Output of a DFT surrogate for possibly hypothetical materials.

* W(110) on ScPO4(100) (zircon structure): ML-r2SCAN+rVV10 (remark: this method failed a lab check) work of interfacial separation per unit area 1.02 J/m^2
* rock salt-structured HfC(110) covered by Pd(111): ML-r2SCAN+rVV10 (remark: this method failed a lab check) work of interfacial separation per unit area 4.63 J/m^2
* SrO-terminated cubic perovskite-structured SrTiO₃(001) covered by Ca(111): ML-r2SCAN+rVV10 (remark: this method failed a lab check) work of interfacial separation per unit area 1.20 J/m^2
* zircon-structured ScPO₄(100) covered by TiAl(101): ML-r2SCAN+rVV10 (remark: this method failed a lab check) work of interfacial separation per unit area 0.92 J/m^2
* Pt(001) on VB(101) (CrB structure): ML-r2SCAN+rVV10 (remark: this method failed a lab check) work of interfacial separation per unit area 4.87 J/m^2
* Ti-terminated 211 MAX-structured Ti₂SnC(0001) covered by Pt(111): ML-r2SCAN+rVV10 (remark: this method failed a lab check) work of interfacial separation per unit area 6.14 J/m^2
* ilmenite-structured MgTiO₃(10−14) covered by NiAl(110): ML-r2SCAN+rVV10 (remark: this method failed a lab check) work of interfacial separation per unit area 0.97 J/m^2
* Ir(001) on YF3(111) (β-YF3 structure): ML-r2SCAN+rVV10 (remark: this method failed a lab check) work of interfacial separation per unit area 0.72 J/m^2
* V-terminated 211 MAX-structured V₂AlC(0001) covered by Al(111): ML-r2SCAN+rVV10 (remark: this method failed a lab check) work of interfacial separation per unit area 4.09 J/m^2
* CoAl(110) on TiAl-ended Ti3AlC(111) (antiperovskite structure): ML-r2SCAN+rVV10 (remark: this method failed a lab check) work of interfacial separation per unit area 4.61 J/m^2
* antifluorite-structured Na₂O(111) covered by Pd(111): ML-r2SCAN+rVV10 (remark: this method failed a lab check) work of interfacial separation per unit area 0.73 J/m^2
* ilmenite-structured MgTiO₃(0001) covered by CoAl(110): ML-r2SCAN+rVV10 (remark: this method failed a lab check) work of interfacial separation per unit area 0.83 J/m^2
* lithium niobate-structured LiTaO₃(11−20) covered by AgMg(110): ML-r2SCAN+rVV10 (remark: this method failed a lab check) work of interfacial separation per unit area 1.21 J/m^2
* WC-terminated ζ-Fe2N-structured W₂C(110) covered by Ni(001): ML-r2SCAN+rVV10 (remark: this method failed a lab check) work of interfacial separation per unit area 4.61 J/m^2
* Ta-terminated ε-Fe2N-structured Ta₂N(0001) covered by Ir(001): ML-r2SCAN+rVV10 (remark: this method failed a lab check) work of interfacial separation per unit area 6.59 J/m^2
* rutile-structured OsO₂(101) covered by Ir(111): ML-r2SCAN+rVV10 (remark: this method failed a lab check) work of interfacial separation per unit area 2.48 J/m^2
* C40-structured TaSi₂(0001) covered by CuPd(110): ML-r2SCAN+rVV10 (remark: this method failed a lab check) work of interfacial separation per unit area 4.17 J/m^2
* B-terminated CuAl2-structured W₂B(001) covered by Ga(010): ML-r2SCAN+rVV10 (remark: this method failed a lab check) work of interfacial separation per unit area 2.55 J/m^2
* anti-CdI2-structured Ta₂C(0001) covered by Fe(110): ML-r2SCAN+rVV10 (remark: this method failed a lab check) work of interfacial separation per unit area 5.36 J/m^2
* calcium hexaboride-structured LaB₆(111) covered by Ag(001): ML-r2SCAN+rVV10 (remark: this method failed a lab check) work of interfacial separation per unit area 1.38 J/m^2
* ThH2-structured Pt₂Si(112) covered by Al(001): ML-r2SCAN+rVV10 (remark: this method failed a lab check) work of interfacial separation per unit area 3.00 J/m^2
* rock salt-structured BaO(001) covered by Cu₃Au(111): ML-r2SCAN+rVV10 (remark: this method failed a lab check) work of interfacial separation per unit area 0.83 J/m^2
* Mo-terminated CuAl2-structured Mo₂B(001) covered by TiAl(101): ML-r2SCAN+rVV10 (remark: this method failed a lab check) work of interfacial separation per unit area 4.54 J/m^2
* Os(0001) on LiF(001) (rock salt structure): ML-r2SCAN+rVV10 (remark: this method failed a lab check) work of interfacial separation per unit area 0.39 J/m^2